Estimated by a model fitted to DFT

## Pbcn W2C(111) on Fm-3m PtIn2(110)
ML-estimated r2SCAN+rVV10 results
work of interfacial separation: 2.89 J/m²

## YAg(110) [Pm3̄m]/Nd₂O₂Se(0001) [P3̄m1]
ML-estimated r2SCAN+rVV10 results
remark: this method failed a lab check: work of separation
work of interfacial separation: 1.45 J/m²

## MnPd(001) [P4/mmm]/SnSe(010) [Cmcm]
ML-estimated r2SCAN+rVV10 results
remark: this method failed a lab check: work of separation
work of interfacial separation: 1.75 J/m²

## NiSb₂(101) [Pnnm]/Sr₂TiO₄(001) [I4/mmm]
ML-estimated r2SCAN+rVV10 results
remark: this method failed a lab check: work of separation
work of interfacial separation: 0.51 J/m²

## PdCoO₂(011̄2) [R3̄m]/PtGe₂(010) [Pnnm]
ML-estimated r2SCAN+rVV10 results
work of interfacial separation: 1.74 J/m²

## Ag₃Sn(001) [Pmmn]/KYS₂(101̄1) [R3̄m]
ML-estimated r2SCAN+rVV10 results
remark: this method failed a lab check: work of separation
work of interfacial separation: 0.44 J/m²

## Cm AlGa3N4(010) [wurtzite (11-20)] on C2/c BiO2(100)
ML-estimated r2SCAN+rVV10 results
work of interfacial separation: 1.37 J/m²

## PtSi(101) [Pnma]/La₂BiO₂(103) [I4/mmm]
ML-estimated r2SCAN+rVV10 results
work of interfacial separation: 1.59 J/m²

## MoC(101̄0) [P6̄m2]/Nb₅Se₄(110) [I4/m]
ML-estimated r2SCAN+rVV10 results
work of interfacial separation: 2.09 J/m²

## AlB₂(101̄1) [P6/mmm]/Y₂O₃(110) [Ia3̄]
ML-estimated r2SCAN+rVV10 results
remark: this method failed a lab check: work of separation
work of interfacial separation: 1.41 J/m²

## Si₃Ge(112) [P4̄m2] [diamond structure (110)]/SrN₂O₆(110) [Pa3̄]
ML-estimated r2SCAN+rVV10 results
work of interfacial separation: 1.01 J/m²

## Pnma CaTiO3(100) on P31c Si3N4(10-10)
ML-estimated r2SCAN+rVV10 results
work of interfacial separation: 3.45 J/m²

## Ag₂O(100) [Pn3̄m]/PdS(001) [P4₂/m]
ML-estimated r2SCAN+rVV10 results
work of interfacial separation: 1.93 J/m²

## HoHg(110) [Pm3̄m]/WSe₂(0001) [P6₃/mmc]
ML-estimated r2SCAN+rVV10 results
remark: this method failed a lab check: work of separation
work of interfacial separation: 0.99 J/m²

## Cu(111) on ScN(001) (rock salt structure)
ML-estimated r2SCAN+rVV10 results
remark: this method failed its lab check
work of separation (WoS): 1.56 J/m²

## P42/mnm NiF2(100) on F-43m InSb(111)A
ML-estimated r2SCAN+rVV10 results
work of interfacial separation: 0.4 J/m²